Estimated by a model fitted to DFT

TiO2 (P42/mnm), diffusing Al interstitials, q = +1, rutile / estimated r2SCAN / migration energy: 1.17 eV
β-Ga2O3, one Mn atom in place of a host Ga atom with Te on the O sublattice as its nearest neighbour / ML-predicted HSE06 (remark: shallow levels aren't counted) / ε(+2/+1) above the valence band maximum: 1.68 eV
2H-AlN, complex of the C_N substitutional defect and K at an interstitial site at nearest-neighbour separation / ML-HSE06 / binding energy of the complex formed via C_N(+1) + K_i(+1) → C_N–K_i(+2): -0.11 eV
alpha-Al2O3, Ni on the Al site next to a Ti atom occupying an Al site / surrogate HSE06 (remark: shallow levels aren't counted) / thermodynamic charge transition level (-3/-4) from the valence band: 8.08 eV
rutile GeO2, aluminum atom occupying a germanium site next to substitutional phosphorus on the oxygen sublattice / surrogate HSE06 (remark: shallow levels aren't counted) / E_C − ε(-1/-2): 0.98 eV
ZB GaAs, Li on the Ga sublattice next to Si at a site normally held by Ga / estimated HSE06 / charge-conserving binding energy for Li_Ga(-1) + Si_Ga(+1) → Li_Ga–Si_Ga(0): 0.42 eV
4H-SiC (P63mc), nearest-neighbor pair of F in place of one C atom and Cl in place of one C atom / ML-predicted HSE06 / energy released by the reaction Cl_C(+3) + F_C(+1) → Cl_C–F_C(+4): -0.14 eV
InGaZnO4 (P2/m), La_In-P_O pair, an ordered alloy / surrogate HSE06 / binding energy (positive if they attract) (La_In(0) + P_O(0) → La_In–P_O(0)): -0.01 eV